Estimates for ideal, clean interfaces

At the ML-r²SCAN+rVV10 level, cubic ZrRu (100) deposited on CaFe2O4-type SrY₂O₄ (001) (remark: this method failed a lab check: work of separation) shows an ideal work of separation of 2.06 J/m².
At the ML-r²SCAN+rVV10 level, zinc-blende AgI (111)A deposited on rhombohedral TlBiTe₂ (011̄2) shows an ideal work of separation of 0.71 J/m².
At the ML-r²SCAN+rVV10 level, cubic HfRu (110) deposited on cubic Li₂AgSb (110) (remark: this method failed a lab check: work of separation) shows an ideal work of separation of 2.53 J/m².
At the ML-r²SCAN+rVV10 level, hexagonal TaSi₂ (0001) deposited on trigonal CaMg₂N₂ (0001) (remark: this method failed a lab check: work of separation) shows an ideal work of separation of 1.55 J/m².